Estimated by a model fitted to DFT

R-3m Sb(0001) on R-3m SrSn2As2(0001) by ML-r2SCAN+rVV10 -> separation work 0.6 J/m^2
Fm-3m Na2Se(111) covered by P4mm PbTiO3(100) by ML-r2SCAN+rVV10 -> separation work 0.93 J/m^2
R-3c NaNO3(0001) covered by P63/mmc Ru(0001) by ML-r2SCAN+rVV10 (remark: this method failed a lab check: work of separation) -> separation work 0.82 J/m^2
Fm-3m Ag(100) on I41/amd Sn(101) by ML-r2SCAN+rVV10 -> separation work 1.57 J/m^2
Fd-3m MgAl2O4(100) covered by P63mc MoN(10-10) by ML-r2SCAN+rVV10 (remark: this method failed a lab check: work of separation) -> separation work 2.85 J/m^2
Pnnm PtGe2(110) covered by Pbcn W2C(010) by ML-r2SCAN+rVV10 -> separation work 2.99 J/m^2
Fm-3m TiN(100) covered by Fm-3m Pt(110) by ML-r2SCAN+rVV10 -> separation work 2.81 J/m^2
I4/mcm CoSn2(100) covered by Pmmn Cu3Al(001) by ML-r2SCAN+rVV10 -> separation work 2.08 J/m^2